{"formula": "yttrium aluminum arsenide (Y3AlAs2)", "sg": "P63/mmc", "case": "(10-10)-oriented surface", "xc": "ML-DFT (r2SCAN)", "surface energy [J/m2]": 0.9}
{"formula": "tantalum aluminum carbide (Ta3AlC2)", "sg": "P63/mmc", "case": "(20-21)-oriented surface", "xc": "ML-DFT (r2SCAN)", "surface energy [J/m2]": 2.5}
{"formula": "strontium lanthanum telluride (SrLaTe2)", "sg": "R-3m", "case": "(10-17)-oriented surface", "xc": "ML-r2SCAN+rVV10", "surface energy [J/m2]": 0.7}
{"formula": "Cu4Sn2PoTe9S2", "sg": "P2/c", "case": "(001) surface", "xc": "ML-r2SCAN+rVV10", "surface energy [J/m2]": 0.2}
{"formula": "LiMg2Si2As8P(11-2)", "sg": "C2/m", "xc": "ML-DFT (r2SCAN)", "surface energy [J/m2]": 0.5}
{"formula": "Rb3InO3", "sg": "C2/m", "case": "(100) surface", "xc": "ML-DFT (r2SCAN)", "surface energy [J/m2]": 0.3}
{"formula": "α-SeO2(201)", "xc": "ML-DFT (r2SCAN)", "surface energy [J/m2]": 0.3}
{"formula": "indium rhodium antimonide (InRh2Sb)", "sg": "Fm-3m", "case": "(111)-oriented surface", "xc": "ML-DFT (r2SCAN)", "surface energy [J/m2]": 0.7}
{"formula": "FrK2Ga9", "sg": "I-4m2", "case": "(112) surface", "xc": "ML-DFT (r2SCAN)", "surface energy [J/m2]": 0.6}
{"formula": "Cs2GeF6", "sg": "Fm-3m", "case": "(110) surface", "xc": "ML-DFT (r2SCAN)", "surface energy [J/m2]": 0.1}
{"formula": "Th(10-12)", "sg": "P63/mmc", "xc": "ML-r2SCAN+rVV10", "surface energy [J/m2]": 1.4}
{"formula": "Fe-Zr-Cu compound FeZrCu4", "sg": "F-43m", "case": "(311)-oriented surface", "xc": "ML-DFT (r2SCAN)", "surface energy [J/m2]": 1.9}